Machine-learning estimates, not calculations

Formula, Space group, Case, Functional, Remark, Result
monoclinic IGZO (InGaZnO4), P2/m, "complex formed by a Sc substitutional on Ga and a Re substitutional on Ga, an ordered alloy", ML-predicted DFT-HSE06, shallow levels aren't counted, (+2/+1) defect level above the top of the valence band 2.27 eV
zinc-blende ZnSe, F-43m, Si on Zn's site next to a vacancy of Zn, surrogate DFT-HSE06, -, association energy for Si_Zn (q = +2) + V_Zn (q = -1) -> (Si_Zn–V_Zn) (q = +1) (energy released on pairing) 1.08 eV
h-BN, P63/mmc, B on N's site next to Zr on B's site, surrogate DFT-HSE06, -, association energy for B_N (q = -1) + Zr_B (q = +1) -> (B_N–Zr_B) (q = 0) (energy released on pairing) 2.19 eV
cubic boron arsenide (BAs), F-43m, "migration of the Pd interstitial, zinc-blende, q=0", surrogate DFT-r2SCAN, -, migration barrier 1.13 eV
rock-salt magnesium oxide, -, complex formed by a Zr substitutional on Mg and a F substitutional on O, surrogate DFT-HSE06, -, association energy for E_F = E_v + E_g/2 (energy released on pairing) -1.12 eV
hexagonal La2O3, P-3m1, Al on La's site next to Cu on La's site, estimated DFT-HSE06, shallow levels aren't counted, (−1/−2) defect level above the top of the valence band 1.9 eV
CaF2, Fm-3m, Be on Ca's site next to Sc on Ca's site, ML-estimated DFT-HSE06, -, association energy for Be_Ca (q = 0) + Sc_Ca (q = -1) -> (Be_Ca–Sc_Ca) (q = -1) (energy released on pairing) 1.15 eV
SiC, P63mc, "In migration by the vacancy mechanism, 4H, on Si's site, paired with a vacancy of Si, charge +1", surrogate DFT-r2SCAN, -, migration barrier 6.53 eV